Learned estimates of DFT results for known or invented materials (not first-principles results).

- Sr₃CuGeO₆ (space group C2/c): ML-r2SCAN electron effective mass 13 m_e
- Si₀.₄Ga₀.₃₇Ti₀.₂₃O₁.₈₁ glass: ML-r²SCAN+rVV10 (remark: a learned potential made the glass) tensile modulus 76 GPa